These calculated values have been blurred a little, so none is exact

- θ-Al2O3 [C2/m], Mg on Al's site next to Mg on Al's site: approximate HSE06 complex binding energy (energy released on pairing) for Fermi energy at mid-gap -0.38 eV
- CdTe, F_Te–Va_Cd complex: approximate HSE06 complex binding energy (energy released on pairing) for F_Te¹⁺ + Va_Cd⁰ ⇌ (F_Te-Va_Cd)¹⁺ 0.36 eV
- bixbyite Sc2O3, F_O–F_O complex: approximate HSE06 trap depth E_c − E_t (1−/2−) 0.05 eV
- beta-Si3N4 [P63/m], vacancy of Si next to interstitial O: approximate HSE06 (remark: v_Si–O_i(-2) can rearrange into a lower defect; v_Si–O_i can rearrange into a lower defect) trap level E_t − E_v (2−/3−) 2.94 eV
- GaN, F_i–F_i complex: approximate HSE06 (remark: F_i can rearrange into a lower defect) complex binding energy (energy released on pairing) for Fermi energy at the conduction band edge 0.25 eV
- α-quartz GeO2 [P3121, #152], Ni diffusing interstitially, q = +1, unpaired electrons: 1: approximate HSE06 migration energy along [0 0 1] 0.29 eV
- rutile TiO2 [P42/mnm, #136], He diffusing interstitially, q = 0: approximate r2SCAN migration energy along [0 0 1] 0.34 eV
- wurtzite ZnO [P63mc], S on O's site next to Sn on Zn's site: approximate HSE06 complex binding energy (energy released on pairing) for neutral defects -0.25 eV
- h-BN [P63/mmc, #194], Be_B–Si_B complex: approximate HSE06 (remark: Be_B–Si_B(-2) may not be converged) trap depth E_c − E_t (0/2−) 1.31 eV
- β-Ga2O3, N_O–Si_Ga complex: approximate HSE06 complex binding energy (energy released on pairing) for N_O⁰ + Si_Ga¹⁺ ⇌ (N_O-Si_Ga)¹⁺ -0.1 eV
- cubic Y2O3, Hf_Y–Hf_Y complex: approximate HSE06 complex binding energy (energy released on pairing) for Hf_Y¹⁻ + Hf_Y⁰ ⇌ (Hf_Y-Hf_Y)¹⁻ 0.6 eV
- monoclinic HfO2 [P21/c], Ti on Hf's site next to interstitial O: approximate HSE06 trap level E_t − E_v (0/2−) 2.18 eV
- zinc-blende ZnS [F-43m, #216], Cl_S–Va_S complex: approximate HSE06 trap level E_t − E_v (3+/1+) 0.66 eV
- hexagonal La2O3, Zr_La–Va_La complex: approximate HSE06 complex binding energy (energy released on pairing) for Zr_La¹⁺ + Va_La³⁻ ⇌ (Zr_La-Va_La)²⁻ 1.02 eV
- 4H-SiC, Ga_Si–Mg_Si complex: approximate HSE06 complex binding energy (energy released on pairing) for Ga_Si¹⁻ + Mg_Si⁰ ⇌ (Ga_Si-Mg_Si)¹⁻ 0.39 eV
- GaAs, In_Ga–Sn_Ga complex: approximate HSE06 complex binding energy (energy released on pairing) for In_Ga⁰ + Sn_Ga¹⁺ ⇌ (In_Ga-Sn_Ga)¹⁺ 0.24 eV